Estimates for ideal, clean interfaces

estimated r²SCAN+rVV10 run on cubic CdTe (110) covered by cubic CoSi2 (111) (remark: this method failed a lab check: work of separation) finished: interface separation energy = 0.85 J/m2
estimated r²SCAN+rVV10 run on tetragonal BaTiO3 (100) covered by body-centered cubic V (100) (remark: this method failed a lab check: work of separation) finished: interface separation energy = 3.23 J/m2